- Al₃C (aluminum carbide) [P6₃22, no. 182], (101̄0) facet: ML-r2SCAN surface energy per unit area 1.21 J m-2